Machine-learning estimates, not calculations

ZrO2 (space group P21/c), interstitial B atom with charge -1, monoclinic / estimated HSE06 / migration barrier 1.64 eV
cuprite Cu2O, Hf(i) in the +4 charge state / surrogate r2SCAN / migration barrier 1.14 eV
BAs, O_i carrying total charge -2, zinc-blende / surrogate HSE06 / diffusion barrier 1.79 eV
wurtzite ZnO, O-site P with an adjacent O vacancy, q = -1 / ML-estimated r2SCAN / kinetic barrier to long-range diffusion 2.78 eV
ZnS, Zr_Zn–V_Zn pair [0], zinc-blende / ML-r2SCAN / migration barrier 1.6 eV
WSe2 (space group P63/mmc), interstitial Sb atoms with charge +1, bulk 2H / ML-predicted r2SCAN / long-range migration barrier 1.16 eV
bixbyite Sc2O3, interstitial Hf atoms, q = +2 / estimated r2SCAN / kinetic barrier to long-range diffusion 2.2 eV
AlN (space group P63mc), vacancy-mediated Hf_Al (V_Al partner) in the -2 charge state, wurtzite / ML-estimated HSE06 / rate-limiting migration barrier 2.67 eV